A fitted model's guesses for possibly hypothetical materials.

* yttrium aluminum silicide Y3Al3Si2 (Cmcm): ML-r2SCAN meta-GGA reflectance (633 nm) 51.1 %
* intermetallic Ca2LaCe3Rh (I-4): ML-r2SCAN meta-GGA reflectance (633 nm) 59.6 %
* ZrRuGa (P-62m): ML-r2SCAN meta-GGA reflectance (633 nm) 49.5 %
* Sc4Cu (I4/m): ML-r2SCAN meta-GGA reflectance (633 nm) 52.3 %
* intermetallic Y3AlGa3Cu2 (Pn-3m): ML-r2SCAN meta-GGA reflectance (633 nm) 56.9 %
* intermetallic BaCuZn2Al (P4/mmm): ML-r2SCAN meta-GGA reflectance (633 nm) 59.3 %
* plutonium cobalt iridium silicide Pu2CoIr3Si4 (P6_3/mmc): ML-r2SCAN meta-GGA reflectance (633 nm) 52.6 %
* NbV2In2Po6 (R32): ML-r2SCAN meta-GGA reflectance (633 nm) 44.2 %
* Pd2IrCu3Co2Sc8 (R3m): ML-r2SCAN meta-GGA reflectance (633 nm) 50.2 %
* Hf6Al2Ga4Ge3 (C2/m): ML-r2SCAN meta-GGA reflectance (633 nm) 52.8 %
* TeCuRu2 (Cmcm): ML-r2SCAN meta-GGA reflectance (633 nm) 54.4 %
* Au2Pt2Ru2Ag7La3 (C2/m): ML-r2SCAN meta-GGA reflectance (633 nm) 56.9 %